Surrogate-model predictions

According to ML-HSE06, Ba on Hf's site next to interstitial O in monoclinic HfO2 [P21/c] has a binding energy with pair and constituents neutral of 1.6 eV.

According to estimated HSE06, Li on the Al sublattice immediately neighbouring an extra F atom between lattice sites in alpha-Al2O3 [R-3c] has a binding energy (positive if they attract) (between neutral defects) of 1.59 eV.

According to ML-predicted HSE06, a nearest-neighbor pair of a Zr_Zn substitution and a C_Zn substitution in zinc-blende ZnS has a binding energy of the pair in charge state +4 of -1.12 eV.

According to estimated r2SCAN, B_Y bound to a nearest-neighbour Y vacancy with charge -3 in YOF [R-3m] (rhombohedral) has a migration barrier of 2.35 eV.

According to ML-estimated HSE06, Mg on the B site paired with the B vacancy in h-BN [P63/mmc] (remark: shallow levels aren't counted) has a ε(+1/0) referenced to the valence band edge of 1.07 eV.

According to estimated HSE06, Mn on Zn's site next to interstitial K in wurtzite ZnO [P63mc] has a binding energy of the +1 complex of 0.16 eV.

At the ML-predicted HSE06 level, one Ta atom in place of a host Sc atom paired with one As atom in place of a host Sc atom at nearest-neighbour distance in cubic Sc2O3 shows a complex binding energy, As_Sc(-2) + Ta_Sc(0) → As_Sc–Ta_Sc(-2) of 1.17 eV.

According to ML-predicted HSE06, P substituting for Si paired with substitutional Zr on the Si sublattice in β-Si3N4 has a reaction energy gain for P_Si(+1) + Zr_Si(0) → P_Si–Zr_Si(+1) of 0.28 eV.